Estimated by a model fitted to DFT

tetragonal Hf₂Si (211) grown on rhombohedral RbSmS₂ (0001) by surrogate r2SCAN+rVV10 (remark: this method failed a lab check: work of separation) => interfacial work of separation 0.32 J/m2
orthorhombic PtGe₂ (110) grown on α2-Ti₃Al (101̄0) by surrogate r2SCAN+rVV10 => interfacial work of separation 3.43 J/m2
rhombohedral MoB₂ (101̄4) grown on orthorhombic CaH₂ (011) by surrogate r2SCAN+rVV10 (remark: this method failed a lab check: work of separation) => interfacial work of separation 1.73 J/m2
fcc Pt (100) grown on orthorhombic BaZnF₄ (010) by surrogate r2SCAN+rVV10 (remark: this method failed a lab check: work of separation) => interfacial work of separation 0.52 J/m2